# Learned estimates of DFT results for possibly hypothetical materials (not first-principles results)

ML-r²SCAN predicts that a dilute Sb solute in W in Im-3m has a heat of solution with respect to the pure elemental solute of 2.2 eV.

ML-r²SCAN predicts that a dilute Co solute in Sn in Fd-3m has a heat of solution with respect to the pure elemental solute of 2.1 eV.